RuRe7Co12Be4Ti16 (Cmmm) / ML-DFT (r2SCAN) / stiffness matrix element C12: 119 GPa
Mo4Ni3O15 (Cc) / ML-r2SCAN+U / stiffness matrix element C12: 62 GPa
KFeSi (P4/nmm) / ML-r2SCAN+rVV10 / stiffness matrix element C12: 14 GPa
HfInZnN3 (P21) / ML-DFT (r2SCAN) / stiffness matrix element C12: 120 GPa
Au4TiZr5 (P4/mmm) / ML-DFT (r2SCAN) / stiffness matrix element C12: 104 GPa
Ru4V5Nb (P4/mmm) / ML-DFT (r2SCAN) / stiffness matrix element C12: 162 GPa
Nb2La4Se8Cl (P4/nmm) / ML-r2SCAN+rVV10 / stiffness matrix element C12: 52 GPa
NiScBa (P4/nmm) / ML-DFT (r2SCAN) / stiffness matrix element C12: 20 GPa
CaNd2O4 (Fd-3m) / ML-DFT (r2SCAN) / stiffness matrix element C12: 91 GPa
In3RuSr3Ge2 (P-62m) / ML-DFT (r2SCAN) / stiffness matrix element C12: 34 GPa
PtIrRuMn (F-43m) / ML-DFT (r2SCAN) / stiffness matrix element C12: 197 GPa
MgLi4Si2Se6 (C2) / ML-DFT (r2SCAN) / stiffness matrix element C12: 23 GPa
Bi12Ru4Sr (Im-3) / ML-DFT (r2SCAN) / stiffness matrix element C12: 42 GPa
Pt4ScY2Ca (P2/m) / ML-DFT (r2SCAN) / stiffness matrix element C12: 84 GPa
Nb4FeCuO12 (C2) / ML-r2SCAN+U / stiffness matrix element C12: 122 GPa
Rh8Pd3Zn3Al28Y2 (P-6m2) / ML-DFT (r2SCAN) / stiffness matrix element C12: 91 GPa